Machine-learning estimates, not calculations

ML-r2SCAN+rVV10 run on Pm-3m LuPd(100) on Fd-3m Ge(111) (remark: this method failed a lab check: work of separation) finished: work of separation W_sep = 2.91 J/m^2
ML-r2SCAN+rVV10 run on Pm-3n V3Sn(100) on I-43d Cu15Si4(100) finished: work of separation W_sep = 3.37 J/m^2
ML-r2SCAN+rVV10 run on hexagonal SrAgP (10-10)/tetragonal Cu2CdSiTe4 (001) finished: work of separation W_sep = 0.77 J/m^2
ML-r2SCAN+rVV10 run on bcc sodium (110)/body-centered tetragonal indium (001) finished: work of separation W_sep = 0.96 J/m^2
ML-r2SCAN+rVV10 run on cubic yttrium phosphide (100)/tetragonal lanthanum oxyfluoride (100) (remark: this method failed a lab check: work of separation) finished: work of separation W_sep = 1.22 J/m^2
ML-r2SCAN+rVV10 run on I4/mcm Ir3Si(001) on Fm-3m Ar(100) (remark: this method failed a lab check: work of separation) finished: work of separation W_sep = 0.25 J/m^2
ML-r2SCAN+rVV10 run on monoclinic Ni3Sn4 (100)/β-Ta2N (10-10) finished: work of separation W_sep = 3.53 J/m^2
ML-r2SCAN+rVV10 run on Pt(111) on OsB2(110) (ruthenium diboride structure) (remark: this method has passed no lab check, and failed one on pairs that react) finished: work of separation W_sep = 4.14 J/m^2
ML-r2SCAN+rVV10 run on cubic zirconia (111)/tetragonal lutetium orthovanadate (100) finished: work of separation W_sep = 1.27 J/m^2
ML-r2SCAN+rVV10 run on Ibam Ba2ZnBi2(010) on I4/mmm CsAuCl3(001) finished: work of separation W_sep = 0.6 J/m^2
ML-r2SCAN+rVV10 run on hexagonal ruthenium (0001)/hexagonal zinc (0001) finished: work of separation W_sep = 3.67 J/m^2
ML-r2SCAN+rVV10 run on fcc aluminum (111)/cubic TaIr3 (111) finished: work of separation W_sep = 4.93 J/m^2
ML-r2SCAN+rVV10 run on I4/m Ta4N5(001) on Pnma BiF3(010) (remark: this method failed a lab check: work of separation) finished: work of separation W_sep = 1.66 J/m^2
ML-r2SCAN+rVV10 run on tetragonal TiAlN2 (110) [rock salt (100)]/CsCl-type SmRh (111) finished: work of separation W_sep = 2.26 J/m^2
ML-r2SCAN+rVV10 run on fcc gold (100)/cubic zinc sulfide (100) (remark: this method failed a lab check: work of separation) finished: work of separation W_sep = 1.03 J/m^2
ML-r2SCAN+rVV10 run on tetragonal pentamolybdenum trisilicide (100)/cubic rubidium calcium fluoride (100) (remark: this method failed a lab check: work of separation) finished: work of separation W_sep = 0.83 J/m^2
ML-r2SCAN+rVV10 run on rhombohedral B13C2 (0001)/B2 VTc (111) finished: work of separation W_sep = 4.3 J/m^2
ML-r2SCAN+rVV10 run on fcc silver (110)/bcc sodium (110) finished: work of separation W_sep = 1.24 J/m^2
ML-r2SCAN+rVV10 run on delafossite PtCoO2 (01-12)/pyrite-type palladium diarsenide (110) finished: work of separation W_sep = 1.7 J/m^2
ML-r2SCAN+rVV10 run on C40 tantalum digermanide (10-10)/tetragonal TiGa3 (101) finished: work of separation W_sep = 2.95 J/m^2
ML-r2SCAN+rVV10 run on niobium (110) on rock salt-structured sodium fluoride (001) (remark: this method failed a lab check: a work of adhesion's change between two substrates) finished: work of separation W_sep = 0.45 J/m^2
ML-r2SCAN+rVV10 run on fcc platinum (100)/rhombohedral zinc metastannate (11-20) (remark: this method failed a lab check: work of separation) finished: work of separation W_sep = 1.86 J/m^2
ML-r2SCAN+rVV10 run on monoclinic tantalum triselenide (001)/cubic niobium monoxide (110) finished: work of separation W_sep = 1.39 J/m^2
ML-r2SCAN+rVV10 run on orthorhombic silver(III) oxide (010)/cubic barium oxide (100) finished: work of separation W_sep = 1.37 J/m^2
ML-r2SCAN+rVV10 run on Fm-3m KF(100) on Pnma InSbS3(001) finished: work of separation W_sep = 0.21 J/m^2
ML-r2SCAN+rVV10 run on Mg(0001) on SrMoO4(112) (scheelite structure) (remark: this method failed a lab check: a work of adhesion's change between two substrates) finished: work of separation W_sep = 0.71 J/m^2
ML-r2SCAN+rVV10 run on P63/mmc PtSn(10-10) on Cmcm InPO4(010) (remark: this method failed a lab check: work of separation) finished: work of separation W_sep = 0.85 J/m^2
ML-r2SCAN+rVV10 run on nickel monoaluminide (110) on fluorite-structured cadmium fluoride (111) (remark: this method failed a lab check: a work of adhesion's change between two substrates) finished: work of separation W_sep = 0.99 J/m^2
ML-r2SCAN+rVV10 run on P4/nmm ThOTe(001) on R-3m RbLaSe2(10-14) finished: work of separation W_sep = 0.31 J/m^2
ML-r2SCAN+rVV10 run on cubic HoTl (100)/cubic LaPb3 (100) finished: work of separation W_sep = 2.02 J/m^2
ML-r2SCAN+rVV10 run on bcc niobium (110)/trigonal ThCu2P2 (0001) (remark: this method failed a lab check: work of separation) finished: work of separation W_sep = 2.98 J/m^2
ML-r2SCAN+rVV10 run on cubic rubidium fluoride (100)/zinc-blende beryllium telluride (100) finished: work of separation W_sep = 1.04 J/m^2